ML-r2SCAN+rVV10 with HSE06 band edges gives the cubic GaN (110)/BaSnO3 (100) interface, fit 2 an Ev(GaN) - Ev(BaSnO3) of 1.24 eV.
ML-r2SCAN+rVV10 predicts that melt-quenched amorphous W23.8Zr5.2O49.7N21.3 (remark: a learned potential made the glass) has a dens. of 6.85 g/cm³.
ML-r2SCAN predicts that the (110) surface of orthorhombic Mg2LaPN4 in Pmn2_1 (from the bulk band edges) has a VBM depth below vacuum of 3.00 eV.
ML-r2SCAN+D3 gives amorphous Ga-Ge-As-S (21 at.% Ge, 8 at.% As and 7 at.% S, balance Ga) (remark: a learned potential made the glass) an energy of formation of -0.33 eV atom⁻¹.
ML-r2SCAN gives orthorhombic La12Zn10CuGe in Immm a K0 of 49.5 GPa.
ML-r2SCAN+rVV10 with HSE06 band edges gives a film of NdSe (100) on AlN (10-10) (remark: this method failed a lab check; 4f levels left out) a Schottky barrier to the conduction band of 2.15 eV.
ML-r2SCAN+rVV10 predicts that a Pb3O4 (100)/Ta3N5 (110) stack (remark: this method failed a lab check) has a work of interfacial separation of 1.34 J m⁻².
ML-r2SCAN gives hexagonal TiMn9V6Zn2 in P6_3/mmc a K0 of 90 GPa.